Estimates for ideal, clean interfaces

Q: What does ML-predicted r2SCAN+rVV10 give for HgPo(100) [Fm-3m] deposited on CuInTe2(001) [I-42d] (remark: this method failed a lab check: work of separation)?
A: The interface separation energy is 0.83 J m-2.

Task: estimate the ML-predicted r2SCAN+rVV10 result for ThSe(100) [Fm-3m] deposited on HoTl(100) [Pm-3m].
Answer: interface separation energy 1.55 J m-2

Task: estimate the ML-predicted r2SCAN+rVV10 result for Ta3Al2C(110) [P4_132] deposited on HfO2(110) [Fm-3m] (remark: this method failed a lab check: work of separation).
Answer: interface separation energy 2.42 J m-2

Q: What does ML-predicted r2SCAN+rVV10 give for SrSn2As2(0001) [R-3m] deposited on TiAl3(112) [I4/mmm]?
A: The interface separation energy is 1.05 J m-2.

Task: estimate the ML-predicted r2SCAN+rVV10 result for V6Si5(110) [Ibam] deposited on ScAlN2(010) [Pmc2_1] [wurtzite (10-10)] (remark: this method failed a lab check: work of separation).
Answer: interface separation energy 2.36 J m-2

Q: What does ML-predicted r2SCAN+rVV10 give for Li2S(110) [Fm-3m] deposited on InGaN2(100) [Pmc2_1] [wurtzite (11-20)]?
A: The interface separation energy is 0.9 J m-2.

Task: estimate the ML-predicted r2SCAN+rVV10 result for P6222 NbSi2(10-11) on P63/mmc Ru(10-11).
Answer: interface separation energy 5.03 J m-2

Q: What does ML-predicted r2SCAN+rVV10 give for IrP3(100) [Im-3] deposited on AlAs(100) [F-43m]?
A: The interface separation energy is 1.79 J m-2.

Q: What does ML-predicted r2SCAN+rVV10 give for Zr2Ni(110) [I4/mcm] deposited on Rh(111) [Fm-3m]?
A: The interface separation energy is 5.51 J m-2.

Task: estimate the ML-predicted r2SCAN+rVV10 result for NbSi2(10-10) [P6_222] deposited on Sm(0001) [P6_3/mmc].
Answer: interface separation energy 3.09 J m-2

Task: estimate the ML-predicted r2SCAN+rVV10 result for NbRu(110) [P4/mmm] deposited on TaB(111) [Cmcm].
Answer: interface separation energy 5.42 J m-2

Task: estimate the ML-predicted r2SCAN+rVV10 result for FeCo(110) [Pm-3m] deposited on YSi2(101) [I4_1/amd].
Answer: interface separation energy 3.62 J m-2